| formula | symmetry | method | clamped-ion dielectric permittivity ε(∞) |
|---|---|---|---|
| Sr2ZnN2 | I4/mmm | ML-r2SCAN | 5.59 |
| orthorhombic Li$_3$PSe$_4$ | Pmn2$_1$ | ML-r2SCAN | 4.51 |
| triclinic V$_2$OF$_8$ | P1 | ML-r2SCAN+U+rVV10 and HSE06 | 2.64 |
| monoclinic KSZrN | P2$_1$/c | ML-HSE06 | 5.04 |